Task: estimate the ML-DFT (r2SCAN) result for crystalline W3Lu/SiO2 (remark: a learned potential made the glass).
Answer: unrelaxed work of separation 2.90 J m⁻²

Q: What does ML-DFT (r2SCAN) give for largely disordered NbY/Al2O3 (remark: a learned potential made the glass)?
A: The unrelaxed work of separation is 4.26 J m⁻².

Task: estimate the ML-DFT (r2SCAN) result for crystalline BeAl on amorphous Al2O3 (remark: a learned potential made the glass).
Answer: unrelaxed work of separation 1.85 J m⁻²

Task: estimate the ML-DFT (r2SCAN) result for Pt3Pd/HfO2, with 4.5 O/nm² at the interface (remark: a learned potential made the glass).
Answer: unrelaxed work of separation 2.10 J m⁻²

Task: estimate the ML-DFT (r2SCAN) result for crystalline VN/HfO2, with 2 O/nm² at the interface (remark: a learned potential made the glass).
Answer: unrelaxed work of separation 2.94 J m⁻²

Q: What does ML-DFT (r2SCAN) give for crystalline CuPt/ZrO2 (remark: a learned potential made the glass)?
A: The unrelaxed work of separation is 1.23 J m⁻².

Q: What does ML-DFT (r2SCAN) give for largely disordered Pb3Ti on amorphous Al2O3 with 7 O/nm² between them (remark: a learned potential made the glass)?
A: The unrelaxed work of separation is 2.58 J m⁻².

Task: estimate the ML-DFT (r2SCAN) result for crystalline Ni3Ti/HfSiO4 (remark: a learned potential made the glass).
Answer: unrelaxed work of separation 2.29 J m⁻²

Task: estimate the ML-DFT (r2SCAN) result for Ti3Mo/ZrO2, with 7 O/nm² at the interface (remark: a learned potential made the glass).
Answer: unrelaxed work of separation 3.51 J m⁻²

Q: What does ML-DFT (r2SCAN) give for PtY/Al2O3 (remark: a learned potential made the glass)?
A: The unrelaxed work of separation is 2.43 J m⁻².

Task: estimate the ML-DFT (r2SCAN) result for crystalline Ni3VC4/Al2O3, with 7 O/nm² at the interface (remark: a learned potential made the glass).
Answer: unrelaxed work of separation 1.91 J m⁻²

Q: What does ML-DFT (r2SCAN) give for largely disordered Ba3Ir/HfO2 (remark: a learned potential made the glass)?
A: The unrelaxed work of separation is 2.56 J m⁻².